Estimated by a model fitted to DFT

According to ML-predicted HSE06, Cl on O's site next to interstitial F in β-Ga2O3 in C2/m has a binding energy (positive if they attract) (Cl_O(+1) + F_i(-1) → Cl_O–F_i(0)) of 0.88 eV.

According to ML-estimated HSE06, substitutional La on the Hf site paired with substitutional Lu on the Hf site (La<sub>Hf</sub>–Lu<sub>Hf</sub>) in ferroelectric orthorhombic HfO<sub>2</sub> has a binding energy (positive if they attract) (La_Hf(-1) + Lu_Hf(-1) → La_Hf–Lu_Hf(-2)) of -0.13 eV.

At the ML-estimated HSE06 level, substitutional Be on the C site paired with substitutional Pd on the C site (Be<sub>C</sub>–Pd<sub>C</sub>) in 4H-SiC shows a binding energy (positive if they attract) (between neutral defects) of 2.38 eV.

At the ML-predicted HSE06 level, the Zn–vacancy pair (Zn<sub>Ge</sub>–V<sub>Ge</sub>) in Ge-I shows a binding energy (positive if they attract) (between neutral defects) of 1.34 eV.

According to ML-predicted HSE06, a Ni interstitial defect paired with an O interstitial (Ni<sub>i</sub>–O<sub>i</sub>) in bixbyite In<sub>2</sub>O<sub>3</sub> has a binding energy (positive if they attract) (between neutral defects) of 1.63 eV.

According to ML-estimated HSE06, a Co interstitial defect paired with an O interstitial defect (Co<sub>i</sub>–O<sub>i</sub>) in diamond cubic Si has a binding energy (positive if they attract) (between neutral defects) of 0.39 eV.

At the ML-estimated HSE06 level, substitutional Fe on the Al site paired with substitutional Sb on the Al site (Fe<sub>Al</sub>–Sb<sub>Al</sub>) in 2H-AlN shows a binding energy (positive if they attract) (Fe_Al(-1) + Sb_Al(+2) → Fe_Al–Sb_Al(+1)) of 1.27 eV.

At the ML-HSE06 level, substitutional La on the Y site paired with substitutional N on the O site (La<sub>Y</sub>–N<sub>O</sub>) in cubic Y<sub>2</sub>O<sub>3</sub> shows a binding energy (positive if they attract) (Fermi level at the conduction band's bottom) of 0.02 eV.